Surrogate-model predictions

surrogate r²SCAN+rVV10 gives Pm-3m SmRh(111) on P-3m1 CaMg2As2(10-11) (remark: this method failed a lab check: work of separation) a work of separation of 1.75 J/m². surrogate r²SCAN+rVV10 gives delafossite PtCoO2(0001) on face-centered cubic Rh(111) a work of separation of 5.77 J/m².